Estimated by a model fitted to DFT

surrogate r2SCAN+rVV10 run on Pnma PdGe(101) on F-43m CdS(110) (remark: this method failed a lab check: work of separation) finished: ideal work of separation = 0.91 J/m2
surrogate r2SCAN+rVV10 run on Fm-3m Ag(110) on I4mm BaSrTi2O6(100) [perovskite (110)] (remark: this method failed a lab check: work of separation) finished: ideal work of separation = 0.91 J/m2